ML-r2SCAN with HSE06's shift predicts that amorphous Hf58P42 oxide (remark: a learned potential made the glass; this method failed a lab check) has a predicted Tauc gap of 6.07 eV.